# Surrogate-model predictions for possibly hypothetical materials

Calculations on PbTiO₃ (lead titanate) [Pm3̄m] with ML-DFT (r2SCAN) yield an effective mass of holes of 0.6 mₑ. With ML-DFT (r2SCAN), we obtain for Cs₂K₃LaTeF₆ [P2₁/m] an effective mass of holes of 2.5 mₑ. With ML-r²SCAN+rVV10, we obtain for Cs4Ba4SrPd2Cl24 [P3m1] an effective mass of holes of 7 mₑ. With ML-DFT (r2SCAN), we obtain for CaFeAl4S8 [F-43m] an effective mass of holes of 11 mₑ. With ML-DFT (r2SCAN), we obtain for GdGaScSbO7 [Imma] an effective mass of holes of 1.7 mₑ. Calculations on (N₂H₆)(BF₄)₂ [P1̄] with ML-r²SCAN+rVV10 yield an effective mass of holes of 16 mₑ. With ML-r²SCAN+rVV10, averaged at 300 K, we obtain for MgCdO2 [R-3m] a direction-averaged hole mass of 1.4 mₑ. Calculations on LaCuGeSe₃ [Cmcm] with ML-DFT (r2SCAN) yield an effective mass of holes of 0.9 mₑ. With ML-DFT (r2SCAN), we obtain for MgNi3Se4 [I-42m] an effective mass of holes of 1.3 mₑ. With ML-r²SCAN+rVV10, we obtain for Rb₂KAlSb₂ [Ibam] an effective mass of holes of 1.4 mₑ. Calculations on Ag₂ZnGeSeO₃ [Cm] with ML-HSE06 with spin-orbit coupling where it matters, averaged at 300 K, over all directions yield a direction-averaged hole mass from HSE06 of 1.1 mₑ. Calculations on YCuFeO₄ [P2/m] with ML-r²SCAN+U yield an effective mass of holes of 2.3 mₑ. Calculations on Sr₃Ca₃B₂P₂O₆ [P6₃/mmc] with ML-r²SCAN+rVV10 yield an effective mass of holes of 1.0 mₑ. Calculations on Na2HgSnSe4 [P-42m] with ML-r²SCAN+rVV10 yield an effective mass of holes of 1.0 mₑ. Calculations on PbSi(AsO₄)₂ [P3̄] with ML-DFT (r2SCAN) yield an effective mass of holes of 2.9 mₑ. With ML-r²SCAN+rVV10, we obtain for B₅H₁₁S₆P [P1̄] an effective mass of holes of 5 mₑ. Calculations on Sr₅ZnTe₆ [C2/m] with ML-r²SCAN+rVV10 yield an effective mass of holes of 0.8 mₑ. With ML-r²SCAN+rVV10, we obtain for FeSi2P4 [Cm] an effective mass of holes of 1.1 mₑ. With ML-DFT (r2SCAN), we obtain for Gd2CuO4 [Cmce] an effective mass of holes of 0.8 mₑ. Calculations on Sr₂NF (strontium nitride fluoride) [R3̄m] with ML-DFT (r2SCAN) yield an effective mass of holes of 9 mₑ. Calculations on AgBiS2 [Fd-3m] with ML-r²SCAN+rVV10 yield an effective mass of holes of 0.6 mₑ. With ML-r²SCAN+U, we obtain for MnGaNiPO₅ [P4₂/nnm] an effective mass of holes of 4 mₑ. Calculations on Cs₂SrPu₂O₇ [I4/mmm] with ML-DFT (r2SCAN) yield an effective mass of holes of 6 mₑ. Calculations on Al₃Ga₂Sb₂P₃ [I4̄2m] with ML-DFT (r2SCAN) yield an effective mass of holes of 0.4 mₑ. Calculations on KAs₂ [C2/m] with ML-r²SCAN+rVV10 yield an effective mass of holes of 0.6 mₑ. Calculations on SmAg3Se3 [Pcca] with ML-DFT (r2SCAN) yield an effective mass of holes of 0.7 mₑ. Calculations on Fe₄Co₆P₁₀O₃₅ [P2₁] with ML-r²SCAN+U yield an effective mass of holes of 48 mₑ. Calculations on SrCa2AsP [Fdd2] with ML-r²SCAN+rVV10 yield an effective mass of holes of 1.3 mₑ. Calculations on Ba₇O(BO₃)₄ [C2/c] with ML-DFT (r2SCAN) yield an effective mass of holes of 12 mₑ. Calculations on BaSr₃Ti₄O₁₂ [Immm] with ML-r²SCAN, averaged at 300 K, over all directions yield a direction-averaged hole mass of 2.0 mₑ. With ML-DFT (r2SCAN), we obtain for BiMgSiS₄ [P4/nnc] an effective mass of holes of 2.0 mₑ. With ML-DFT (r2SCAN), we obtain for CsLaAsIO₇ [I4₁/a] an effective mass of holes of 7 mₑ.